Formula, Theory, Remark, Unrelaxed work of separation [J/m^2]
a-SiO2 with a CrSb metal gate, ML-r²SCAN, a learned potential made the glass, 0.0
a-SiO2 with a Ba3Mo metal gate, ML-r²SCAN, a learned potential made the glass, 2.9
a-ZrO2 with a crystalline MoTcN2 metal gate, ML-r²SCAN, a learned potential made the glass, 2.4
a-HfSiO4 with a Pb3Ir metal gate, ML-r²SCAN, a learned potential made the glass, 0.2
a-HfO2 with a SrNb metal gate, ML-r²SCAN, a learned potential made the glass, 2.6
a-Al2O3 with a crystalline PdRu metal gate, ML-r²SCAN, a learned potential made the glass, 1.2
"a-HfSiO4 with a crystalline Hf3ZrC4 metal gate, with 4.5 interfacial O atoms per nm²", ML-r²SCAN, a learned potential made the glass, 2.1
"a-ZrO2 with a Sb3W metal gate, with 7 interfacial O atoms per nm²", ML-r²SCAN, a learned potential made the glass, 2.0
a-ZrO2 with a La3Cu metal gate, ML-r²SCAN, a learned potential made the glass, 3.8
"a-HfO2 with a crystalline PbZrN2 metal gate, with 4.5 interfacial O atoms per nm²", ML-r²SCAN, a learned potential made the glass, 3.6
a-HfO2 with a Hf3Al metal gate, ML-r²SCAN, a learned potential made the glass, 3.5
a-SiO2 with a Bi3Pd metal gate, ML-r²SCAN, a learned potential made the glass, 0.0
"a-HfO2 with a Hf3Co metal gate, with 2 interfacial O atoms per nm²", ML-r²SCAN, a learned potential made the glass, 3.8
a-HfO2 with a crystalline W3MoC4 metal gate, ML-r²SCAN, a learned potential made the glass, 1.6
a-HfSiO4 with an Ag3W metal gate, ML-r²SCAN, a learned potential made the glass, 0.4
a-SiO2 with a crystalline AlTiN2 metal gate, ML-r²SCAN, a learned potential made the glass, 1.2